Ag1 Cu2 Mg2 Sc2 Zn1 (space group P-4m2) / ML-r2SCAN / compression modulus 82 GPa